Surrogate-model predictions

monoclinic HfO2, Ba_Hf-Mo_Hf pair by ML-predicted HSE06 (remark: shallow levels aren't counted) => location of ε(-1/-2) above the valence band edge 3.77 eV
beta-SiC, substitutional Bi on the C sublattice paired with Sb on the Si site by estimated HSE06 (remark: shallow levels aren't counted) => thermodynamic +2/+1 level above the valence band 1.47 eV
baddeleyite (ZrO2), Si on Zr's site next to interstitial Be by ML-estimated HSE06 (remark: shallow levels aren't counted) => transition level for 0/-1 relative to the VBM 4.98 eV
α-Al2O3 (space group R-3c), Te on O's site next to W on Al's site by ML-estimated HSE06 (remark: shallow levels aren't counted) => E(+3/+2) − E_VBM 2.59 eV